Estimates, from a fitted model

Columns: ML-estimated thermal conductivity [W/(m K)]; ML-estimated enthalpy of formation from the elements [eV/atom]
PTFE 3.53 -1.39
C2/m Zr2Sc2S7 2.32 -1.94
RbSnF5 1.93 -2.86
CoBi4O7 1.42 -1.24
P63mc CdLiSb 2.43 -0.43
ZnCaSiO4 2.60 -2.95
RbYTi2O6 2.37 -3.32
I41/a Li2BiLuF8 1.41 -3.26
Al6.6Ga1.4O12 11.2 -3.27
Ga2CaGeSe6 0.82 -0.93
CdSnCs9As5 0.373 -0.58
Ba3Tl2Te4 0.80 -1.39
Ga2K4Te5S3 0.87 -0.90
Gd2.97Pb0.03Fe5O12 4.43 -2.54
Zr0.02Ti0.98C0.961 41.1 -0.97
CaH4SeO6 1.37 -1.48